Estimates for ideal, clean interfaces

surrogate r²SCAN+rVV10 gives the MAX-phase Ti2GaN (0001)/tetragonal niobium arsenide (101) interface a work of separation of 3.9 J/m². surrogate r²SCAN+rVV10 gives the tetragonal SrCu2O2 (100)/γ-Bi2MoO6 (120) interface a work of separation of 1.3 J/m². surrogate r²SCAN+rVV10 gives the δ-NbN (100)/orthorhombic chromium monoboride (010) interface a work of separation of 3 J/m². surrogate r²SCAN+rVV10 gives the L12 HfIr3 (111)/fcc copper (110) interface a work of separation of 3.9 J/m². surrogate r²SCAN+rVV10 gives zirconium (0001) on a rutile-type germanium dioxide (100) substrate (remark: this method failed a lab check: a work of adhesion's change between two substrates) a work of separation of 5.6 J/m². surrogate r²SCAN+rVV10 gives the orthorhombic niobium monoboride (001)/hexagonal LaGa2 (0001) interface a work of separation of 3 J/m². surrogate r²SCAN+rVV10 predicts that the orthorhombic BiTi8O7 (010)/bcc tantalum (110) interface has a work of separation of 2.8 J/m². surrogate r²SCAN+rVV10 predicts that the trigonal Ti3O (0001)/hexagonal Ti2AlC (0001) interface has a work of separation of 4.5 J/m². surrogate r²SCAN+rVV10 gives the tetragonal pentaniobium trisilicide (110)/trigonal platinum diselenide (0001) interface a work of separation of 2.3 J/m². surrogate r²SCAN+rVV10 predicts that the cubic iron (110)/orthorhombic strontium metavanadate (100) interface (remark: this method failed a lab check: work of separation) has a work of separation of 0.9 J/m². surrogate r²SCAN+rVV10 predicts that the hexagonal SrPd5 (10-10)/C15 LuIr2 (100) interface has a work of separation of 4.2 J/m². surrogate r²SCAN+rVV10 gives I4/mcm W5Si3(101) on C2/m TaSb2(10-1) a work of separation of 2.4 J/m². surrogate r²SCAN+rVV10 gives the orthorhombic lanthanum ferrite (100)/antiperovskite Na3OCl (110) interface a work of separation of 0.9 J/m². surrogate r²SCAN+rVV10 predicts that the rutile ruthenium dioxide (100)/trigonal hafnium ditelluride (0001) interface has a work of separation of 0.3 J/m². surrogate r²SCAN+rVV10 gives the trigonal InSiTe3 (0001)/cubic sodium selenide (111) interface a work of separation of 0.3 J/m². surrogate r²SCAN+rVV10 gives the orthorhombic strontium stannate (001)/hexagonal molybdenum diselenide (0001) interface a work of separation of 0.4 J/m². surrogate r²SCAN+rVV10 gives the hexagonal Nb3S4 (10-10)/orthorhombic ScAlN2 (010) [wurtzite (10-10)] interface (remark: this method failed a lab check: work of separation) a work of separation of 2.3 J/m². surrogate r²SCAN+rVV10 gives the CsCl-type YbIn (110)/cubic lanthanum tristannide (100) interface a work of separation of 1.6 J/m². surrogate r²SCAN+rVV10 gives the rhombohedral RbDyO2 (0001)/tetragonal magnesium silicon arsenide (100) interface a work of separation of 0.4 J/m². surrogate r²SCAN+rVV10 predicts that the tetragonal lead chlorofluoride (001)/tetragonal bismuth oxychloride (001) interface has a work of separation of 0.4 J/m². surrogate r²SCAN+rVV10 gives the rock-salt nickel oxide (100)/cubic Li2AgSb (100) interface a work of separation of 1 J/m². surrogate r²SCAN+rVV10 predicts that the CsCl-type PrHg (110)/tetragonal copper aluminum disulfide (101) interface (remark: this method failed a lab check: work of separation) has a work of separation of 1.6 J/m². surrogate r²SCAN+rVV10 gives the orthorhombic BaAg2 (112)/tetragonal CdZnTe2 (112) [zincblende (110)] interface (remark: this method failed a lab check: work of separation) a work of separation of 1 J/m². surrogate r²SCAN+rVV10 gives the rhombohedral Bi4Se3 (0001)/tetragonal tin monoxide (001) interface (remark: this method failed a lab check: work of separation) a work of separation of 0.3 J/m². surrogate r²SCAN+rVV10 gives the tetragonal MnPd (110)/hexagonal tungsten carbide (10-10) interface a work of separation of 3.5 J/m². surrogate r²SCAN+rVV10 gives potassium (110) on a tantalum hemicarbide (01−12) substrate (remark: this method has passed no lab check, and failed one on pairs that react) a work of separation of 1.1 J/m². surrogate r²SCAN+rVV10 gives the cubic lanthanum dihydride (111)/hcp osmium (0001) interface a work of separation of 3 J/m². surrogate r²SCAN+rVV10 predicts that the tetragonal dinickel boride (110)/cubic nickel monoaluminide (110) interface has a work of separation of 4 J/m². surrogate r²SCAN+rVV10 gives the cubic tetrairon nitride (110)/cubic ScAuSn (110) interface (remark: this method failed a lab check: work of separation) a work of separation of 2.6 J/m². surrogate r²SCAN+rVV10 predicts that tantalum (110) on a sodium tantalate (010) substrate (remark: this method failed a lab check: a work of adhesion's change between two substrates) has a work of separation of 1.3 J/m². surrogate r²SCAN+rVV10 gives the orthorhombic IrGe (101)/orthorhombic SrSn (010) interface a work of separation of 1.6 J/m². surrogate r²SCAN+rVV10 gives P6/mmm TiB2(0001) on R-3m MgCN2(11-20) (remark: this method failed a lab check: work of separation) a work of separation of 2.5 J/m².